Neither calculated nor measured, every value below is a machine-learned model's estimate of what the named method would find. Some random noise has been added.

Evaluating the relaxed work of separation (impurity left on the energetically preferred surface) for TiAl(101) on HfO2(101) (tetragonal zirconia type) with P at a dose of 1.3e15 cm^-2 where the two meet (remark: not checked against measurements) with surrogate r²SCAN gives 0.1 J/m².
For the relaxed adhesion energy (work per area to split the interface, minimized over which surface keeps the impurity) for a film of Bi(0001) on Al-terminated 211 MAX-type V2AlC(0001) with 1.4e15 atoms/cm² of F at the interface (remark: this method has passed no lab check, and failed one on pairs that react), the surrogate r²SCAN+rVV10 value is about 0.5 J/m².
If you need the pairing energy (energy cost of separating the pair) for neutral defects for N at the O position next to N at the O position in hafnia (Pca21), surrogate HSE gives 0.0 eV.
We consider the interface between Sr(111) and N-terminated ε-Fe2N-type Ta2N(-12-11) containing 1.2e15 N atoms per square centimetre (remark: not checked against measurements), for which the surrogate r²SCAN interfacial work of separation (both surfaces relaxed, impurity retained by the one that binds it more strongly) is 2.25 J/m².
Here the interstitial binding energy (relative to the existing neutral cluster and a distant neutral interstitial, positive if bound) for the defect in diamond-cubic Ge (Fd-3m) made by adding N at an interstitial site to a vacant site bordered by one Te in substitutional positions is given by surrogate HSE as 3.4 eV.
For an overlayer of V(110) on K-terminated cubic perovskite-type KMgF3(001) with 3.2 atoms/nm² of S at the buried interface (remark: this method failed a lab check: a work of adhesion's change between two substrates), the work of separation expected from surrogate r²SCAN+rVV10 is 0.35 J/m².
